All values below are estimates from a machine-learned model of what the named method would give, not calculations or measurements. Some random noise has been added.

Within the surrogate HSE06 approximation, the binding energy (positive if they attract) (between neutral defects) for a defect pair of Hf incorporated on the Ge sublattice and an Al interstitial in zinc-blende Si₀.₅Ge₀.₅ (F-43m, no. 216, an ordered alloy) takes the value 2.9 eV.
As for one Hf atom in an interstitial position held at the P4V complex in diamond cubic Si (Fd-3m), the trap binding energy (last interstitial only, all species neutral, positive if trapped) with surrogate HSE06 comes out at 2.4 eV.
In the case of an extra Cl atom between lattice sites held at a vacancy decorated with three Bi on adjacent substitutional sites in diamond-cubic germanium, the sequential binding energy (energy with which the preformed neutral cluster holds one further neutral interstitial) from surrogate HSE06 is 2.1 eV.
The value we adopt for the surrogate HSE06 association energy for neutral defects (positive means attraction) of the Zr(Si)-Ca(Si) complex in diamond cubic silicon is 2.4 eV.
The surrogate HSE06 result for the interstitial-to-cluster binding energy of an extra Mn atom between lattice sites bound to a vacancy with four B on neighbouring lattice sites in germanium (remark: all defects neutral) is 3.44 eV.
If surrogate HSE06 is used for a complex of a substitutional ruthenium atom and a substitutional sodium atom in diamond-cubic germanium (Fd-3m), the resulting complex binding energy for neutral defects (positive = bound) is about 1.2 eV.
According to surrogate HSE06, the binding energy (positive if they attract) (between neutral defects) for Pd on Si's site next to interstitial Au in zinc-blende SiGe (F-43m, an ordered alloy) equals 1.4 eV.
For a pair made of interstitial Al and interstitial Hf in silicon-I, the surrogate HSE06 pair binding energy (positive means attraction) for neutral defects is 0.64 eV.
